{"formula": "tetragonal CuLiO", "sg": "I4/mmm", "case": "vanadium substitutional on copper", "xc": "ML-HSE06", "remark": "further charges may be stable", "transition level above valence band (0/-1) [eV]": 2.1}